amorphous Ti79B21 oxide by ML-r2SCAN+rVV10 (remark: a learned potential made the glass) → per-atom formation energy -3.12 eV per atom
monolayer α-In2Se3 (octahedral In down) on Mg(0001) by ML-r2SCAN+rVV10 → energy per unit area to separate the interface into unrelaxed slabs 3.43 J m⁻²